Output of a DFT surrogate for possibly hypothetical materials (not first-principles results)

| formula | space group | system | method | remark | result |
|---|---|---|---|---|---|
| Ca3Al2P4 | No. 15 | Bi_{Ca} center | ML-DFT-HSE06 | further charges may be stable | transition level ε(0/-) measured down from the CBM 0.41 eV |
| MnCd2Te2Se | No. 36 | In_{Cd} center | ML-DFT-HSE06 | further charges may be stable | transition level ε(0/-) measured down from the CBM 0.22 eV |
| AlGaAs (37.5% Al)/GaAsSb (31.25% Sb) heterostructure grown on Si0.4375Ge0.5625(001) | - | - | ML-HSE06+SOC | - | predicted band gap of the second layer 0.85 eV |
| Ca3Zn2In | No. 65 | - | ML-DFT-r2SCAN | - | modulus of elasticity in tension 57 GPa |
| ZrCoBi(110)/Si2N2O(100) interface, fit 2 | - | - | ML-r2SCAN+rVV10 | - | interface dipole barrier -4.34 eV |
| monoclinic Al2O3(100)/AgAlO2(11-20) interface | - | - | ML-r2SCAN+rVV10 | - | interface dipole barrier 0.61 eV |
| Ca4IrCr3 | No. 123 | - | ML-DFT-r2SCAN | - | absorptive part of the interband relative permittivity at 3 eV 8.5 |
| Cr3NiBPd7 | No. 13 | - | ML-DFT-r2SCAN | - | absorption cross section per particle volume (C_abs/V) for a small sphere immersed in water, 400 to 700 nm 15.7 μm²/μm³ |